Machine-learning estimates (not calculations)

## amorphous Si47Te33Zr12B8 oxynitride with 45% N
ML-r2SCAN with HSE06's shift results
remark: a learned potential made the glass; this method failed a lab check
estimated Tauc gap: 3.02 eV

## K₂MgGeTe₂Se₂ in Amm2
ML-r2SCAN+rVV10 results
shear modulus: 10.9 GPa

## amorphous Ge₂₈Sb₉Te₆₃ (at.%)
an ML model of a learned potential results
density: 5.56 g/cm³

## GaAs–GaAs₀.₆₈₇₅P₀.₃₁₂₅ heterointerface, strained to InAs (001)
ML-HSE06+SOC results
remark: this method failed a lab check
hole barrier from the first layer into the second: 0.05 eV

## Ba-Rh-Sn compound BaRh₅Sn₃ in P6/mmm, (10-11)-oriented surface
an ML model of the study of adsorption in HSE06+D4 (starting from r2SCAN's structures) results
adsorption energy of S by HSE06+D4: -2.29 eV

## AlUO3 in P21/m
ML-r2SCAN+U and HSE06 results
electronic permittivity: 4.29

## Pnnm FeSe2(101) on F-43m ZrCoBi(110), fit 2
ML-r2SCAN+rVV10 with HSE06 band edges results
valence offset (film less substrate): -0.06 eV

## BeI₂Cl₄ in Imma
ML-HSEsol results
electronic permittivity: 3.82

## ZnS₀.₁₈₇₅Se₀.₈₁₂₅–In₀.₆₂₅Al₀.₃₇₅P heterointerface, strained to Al₀.₂₅Ga₀.₇₅P (001)
ML-HSE06+SOC results
remark: this method failed a lab check
hole barrier from the first layer into the second: -0.42 eV

## amorphous SiO₂–P₂O₅–La₂O₃ (78 mol% SiO₂, 11.6 mol% P₂O₅, 10.4 mol% La₂O₃)
ML-r2SCAN with HSE06's shift results
remark: a learned potential made the glass; this method failed a lab check
estimated Tauc gap: 6.76 eV

## TeMoPt3S7 in P1, temperature: 300
ML-r2SCAN+D4 results
mean lattice thermal conductivity with one isotope of each element at 300 K by the Boltzmann equation in r2SCAN: 15.9 W/(m K)

## CaCdSnSe₄ (calcium cadmium tin selenide) in Ama2
an ML model of an optimally tuned hybrid with spin-orbit coupling results
estimated band gap: 2.83 eV

## monolayer MoSSe (S side down) on Ni(110)
ML-r2SCAN+rVV10 with HSE06 band edges results
remark: this method failed a lab check
electron barrier: 0.65 eV

## amorphous Zn0.6La0.4O1.2 on AlGaAs2
ML-r2SCAN with hybrid band edges results
remark: a learned potential made the glass; this method failed a lab check
electron barrier: 0.06 eV

## SnO2 in Pca21, interstitial Sn
ML-r2SCAN with HSE06 band edges results
remark: further charges may be stable
transition level above valence band (+1/0): 2.90 eV

## Eu₃Ga₅O₁₂ (europium gallium oxide) in Ia-3d, (110)-oriented surface
ML-RPBE results
adsorption energy of O by RPBE: 1.99 eV

## amorphous Al₂O₃–SrO–TeO₂ (51.5 mol% Al₂O₃, 37.9 mol% SrO, 10.6 mol% TeO₂)
ML-r2SCAN results
remark: a learned potential made the glass
estimated gap with tail states: 3.67 eV

## NbTeS in P21/m
ML-r2SCAN+rVV10 results
shear modulus: 22.7 GPa

## Ba₈NSe₃S₃ in R-3m, (01-18)-oriented surface
ML-r2SCAN+rVV10 results
work function: 2.09 eV

## Ba3SbP in Pnma, (001) surface, from the bulk band edges
ML-r2SCAN+rVV10 results
ionization potential: 2.51 eV

## rhombohedral CaCN₂(01-12)/tetragonal CuInSe₂(110) junction
ML-r2SCAN+rVV10 with HSE06 band edges results
valence offset (film less substrate): -1.58 eV

## CaGeTe₄ in Cmc2₁
ML-vdW-DF-cx results
formation energy: -0.51 eV per atom

## interface between Pb₃W and HfSiO₄, with 4.5 O/nm² at the interface
ML-r2SCAN results
remark: a learned potential made the glass; this method failed a lab check
effective work function: 4.66 eV

## Cu in P63/mmc, dilute V solute
ML-r2SCAN results
heat of solution from its element: 0.80 eV

## Ti10Al3Pd9Rh6 in Imm2
ML-PBEsol results
formation energy: -0.73 eV per atom

## Pm-3m HoHg(111) on P63/mmc Hf(0001)
ML-r2SCAN+rVV10 results
remark: this method failed a lab check
work of separation: 2.78 J/m²

## crystalline Mo3WC4 on amorphous Al2O3
ML-r2SCAN results
remark: a learned potential made the glass; this method failed a lab check
effective work function: 4.23 eV

## Sc₂IF₅ in P4/mmm
ML-r2SCAN results
electronic permittivity by r2SCAN: 2.77

## amorphous In₂O₃–SiO₂–SnO₂–WO₃ (41.8 mol% In₂O₃, 28.4 mol% SiO₂, 24.1 mol% SnO₂, 5.7 mol% WO₃)
ML-r2SCAN+rVV10 results
remark: a learned potential made the glass
Young's modulus: 98 GPa

## low-pressure Mg₃BN₃(10-12)/rhombohedral MgCN₂(01-12) junction
ML-r2SCAN+rVV10 with HSE06 band edges results
valence offset (film less substrate): 1.05 eV

## Ag₇Zn₂InSb₂ (silver zinc indium antimonide) in Cmmm, single Sb ↔ In site swap, charge: 0
ML-r2SCAN results
energy to exchange two nearby atoms: 0.07 eV

## β-Al0.5Ga1.5O3/β-Al0.5In0.25Ga1.25O3 on β-In0.25Ga1.75O3(−201)
an ML model of a dielectric-dependent hybrid+SOC results
remark: this method failed a lab check
hole barrier from the first layer into the second: -0.10 eV